compound, method, remark, work of separation [J/m²]
YbSi2(11-20)/ScBO3(10-14) junction, ML-r2SCAN+rVV10, this method failed a lab check, 0.90
Fm-3m TiC(100) on Fd-3m Ge(110), ML-r2SCAN+rVV10, this method failed a lab check, 1.46
P42/mnm MgF2(110) on Fm-3m Li3Sb(110), ML-r2SCAN+rVV10, this method failed a lab check, 0.83
AgInS2(110)/BaSnO3(100) junction, ML-r2SCAN+rVV10, this method failed a lab check, 1.09
NbAu2(11-20)/CaS(100) junction, ML-r2SCAN+rVV10, this method failed a lab check, 1.20
Na2O(110)/TiO2(100) [P42/mnm] junction, ML-r2SCAN+rVV10, this method failed a lab check, 1.03
IrO2(110)/HoAuSn(110) junction, ML-r2SCAN+rVV10, this method failed a lab check, 3.23
C2/m As2Te3(201) on R-3m CaGa2As2(11-20), ML-r2SCAN+rVV10, this method failed a lab check, 0.57
Tl2O(0001)/TiO2(100) [P42/mnm] junction, ML-r2SCAN+rVV10, this method failed a lab check, 0.30
"I41/amd LuVO4(100) on P-3m1 Mg3Sb2(0001), fit 2", ML-r2SCAN+rVV10, this method failed a lab check, 0.90
Ti2GaN(0001)/SnO2(101) junction, ML-r2SCAN+rVV10, this method failed a lab check, 5.74
R-3m B6O(01-12) on Pnma Cr3C(010), ML-r2SCAN+rVV10, this method failed a lab check, 5.17